Estimates for ideal, clean interfaces

ML-r2SCAN+rVV10 predicts that SrF2(111)/ZnAl2S4(111) has a work of separation of 0.86 J/m².

ML-r2SCAN+rVV10 predicts that the Ir(111)–ReB2(11−20) (rhenium diboride type) interface (remark: this method has passed no lab check, and failed one on pairs that react) has a work of separation of 5.28 J/m².

ML-r2SCAN+rVV10 gives P4/nmm InBi(001) on P4/mmm NbIr(110) a work of separation of 2.44 J/m².

ML-r2SCAN+rVV10 gives Ni2Si(100)/Si(111) (remark: this method failed a lab check: work of separation) a work of separation of 3.98 J/m².

ML-r2SCAN+rVV10 predicts that Pm-3n Nb3Te(100) on Fm-3m LaMg3(100) has a work of separation of 2.58 J/m².

ML-r2SCAN+rVV10 predicts that ScPd3(111)/WSe2(0001) (remark: this method failed a lab check: work of separation) has a work of separation of 1.17 J/m².

ML-r2SCAN+rVV10 gives the CuAu(101)–TaSi2(0001) (C40 type) interface (remark: this method has passed no lab check, and failed one on pairs that react) a work of separation of 3.14 J/m².

ML-r2SCAN+rVV10 gives ZrTe2(0001)/Cr3Si(111) a work of separation of 1.54 J/m².

ML-r2SCAN+rVV10 gives SrPd5(0001)/NbSi2(10-11) a work of separation of 4.15 J/m².

ML-r2SCAN+rVV10 gives ThN(100)/MgGeP2(001) (remark: this method failed a lab check: work of separation) a work of separation of 1.79 J/m².

ML-r2SCAN+rVV10 gives Ta2Se(001)/Pd2Si(10-10) a work of separation of 0.98 J/m².

ML-r2SCAN+rVV10 predicts that Mo(100)/NiB(010) has a work of separation of 3.84 J/m².

ML-r2SCAN+rVV10 predicts that Pd(111)/PdTe(0001) has a work of separation of 2.47 J/m².

ML-r2SCAN+rVV10 gives Ti(0001) on Nb-ended NbB2(0001) (aluminium diboride structure) (remark: this method has passed no lab check, and failed one on pairs that react) a work of separation of 4.87 J/m².

ML-r2SCAN+rVV10 predicts that Nb5Si3(110)/Sr3BiN(110) (remark: this method failed a lab check: work of separation) has a work of separation of 1.76 J/m².

ML-r2SCAN+rVV10 predicts that MnIr(110)/TmIn3(110) has a work of separation of 3.07 J/m².

ML-r2SCAN+rVV10 predicts that ScRh3(111)/GaAsO4(01-12) (remark: this method failed a lab check: work of separation) has a work of separation of 2.02 J/m².

ML-r2SCAN+rVV10 predicts that BaSnO3(110)/MgSiAs2(101) has a work of separation of 1.48 J/m².

ML-r2SCAN+rVV10 gives Ir3Si4(100)/BaTe2(101) (remark: this method failed a lab check: work of separation) a work of separation of 1.56 J/m².

ML-r2SCAN+rVV10 gives Be(0001)/Nb5Se4(110) a work of separation of 1.39 J/m².

ML-r2SCAN+rVV10 predicts that the La(001)–IrSi(011) (MnP type) interface (remark: this method has passed no lab check, and failed one on pairs that react) has a work of separation of 3.36 J/m².

ML-r2SCAN+rVV10 gives LaH2(111)/InPO4(010) (remark: this method failed a lab check: work of separation) a work of separation of 2.4 J/m².

ML-r2SCAN+rVV10 predicts that P63/m Nb3S4(10-10) on Fm-3m Pt(100) has a work of separation of 2.66 J/m².

ML-r2SCAN+rVV10 predicts that MoC(10-10)/HfSiO4(110) (remark: this method failed a lab check: work of separation) has a work of separation of 0.86 J/m².